Machine-learning estimates, not calculations

Q: What does ML-r²SCAN+rVV10 give for the V₂MoO₈ (010) [Cmm2]/lead sulfide (110) [Fm3̄m] interface?
A: The work of separation is 0.85 J/m².